Neural-network predictions for real and hypothetical materials (not calculations)

Q: What does ML-r²SCAN+rVV10 give for amorphous Ge$_{21}$Sb$_5$Se$_{74}$ (remark: a learned potential made the glass)?
A: The mass density is 4.27 g/cm³.

Q: What does ML-r²SCAN+rVV10 give for amorphous B74Si14La12 oxide (remark: a learned potential made the glass)?
A: The mass density is 2.75 g/cm³.

Q: What does ML-r²SCAN+rVV10 give for amorphous 91.3ZrO$_2$–8.7Ta$_2$O$_5$ (mol%) (remark: a learned potential made the glass)?
A: The mass density is 6.02 g/cm³.

Q: What does ML-r2SCAN meta-GGA give for amorphous Co$_{38}$Fe$_{32}$B$_{16}$Si$_{14}$ (remark: a learned potential made the glass)?
A: The mass density is 7.36 g/cm³.

Q: What does ML-r²SCAN+rVV10 give for amorphous 58.2SiO$_2$–27Bi$_2$O$_3$–14.9La$_2$O$_3$ (mol%) (remark: a learned potential made the glass)?
A: The mass density is 5.92 g/cm³.

Task: estimate the ML-r²SCAN+rVV10 result for amorphous La$_{0.73}$Si$_{0.27}$O$_{0.801}$N$_{0.556}$ (remark: a learned potential made the glass).
Answer: mass density 5.68 g/cm³

Task: estimate the ML-r2SCAN meta-GGA result for amorphous Ni$_{47}$Ti$_{46}$P$_7$ (remark: a learned potential made the glass).
Answer: mass density 6.43 g/cm³

Q: What does ML-r2SCAN meta-GGA give for amorphous Fe$_{67}$B$_{14}$La$_{15}$Si$_4$ (remark: a learned potential made the glass)?
A: The mass density is 6.80 g/cm³.

Q: What does ML-r²SCAN+rVV10 give for amorphous Ga$_{12}$W$_7$Si$_{81}$ (remark: a learned potential made the glass)?
A: The mass density is 4.47 g/cm³.

Q: What does ML-r²SCAN+rVV10 give for amorphous Zr38Si32Hf19Ta11 oxide (remark: a learned potential made the glass)?
A: The mass density is 5.41 g/cm³.

Task: estimate the ML-r²SCAN+rVV10 result for amorphous Ge26Se43S31 (remark: a learned potential made the glass).
Answer: mass density 3.47 g/cm³

Q: What does ML-r²SCAN+rVV10 give for amorphous Ga7Te74Se19 (remark: a learned potential made the glass)?
A: The mass density is 5.47 g/cm³.

Task: estimate the ML-r²SCAN+rVV10 result for amorphous 31.9Al$_2$O$_3$–61.1HfO$_2$–6.9La$_2$O$_3$ (mol%) (remark: a learned potential made the glass).
Answer: mass density 6.68 g/cm³

Task: estimate the ML-r²SCAN+rVV10 result for amorphous 44.3TiO$_2$–19.8La$_2$O$_3$–35.9HfO$_2$ (mol%) (remark: a learned potential made the glass).
Answer: mass density 6.43 g/cm³

Task: estimate the ML-r²SCAN+rVV10 result for amorphous 60.4SiO$_2$–17.6B$_2$O$_3$–8.2Al$_2$O$_3$–13.8ZrO$_2$ (mol%) (remark: a learned potential made the glass).
Answer: mass density 2.51 g/cm³

Task: estimate the ML-r²SCAN+rVV10 result for amorphous 85.7HfO$_2$–14.3Y$_2$O$_3$ (mol%) (remark: a learned potential made the glass).
Answer: mass density 8.48 g/cm³